Machine-learning estimates for real and hypothetical materials

RhIn on AlGaN2(10-10) by ML-r2SCAN with HSE06 band edges (remark: this method failed a lab check) -> Ec − EF at the interface 2.25 eV